## Fm-3m Ag(111) deposited on Pbcn BiVO4(001)
ML-r2SCAN+rVV10 results
remark: this method failed a lab check
separation work: 0.65 J m⁻²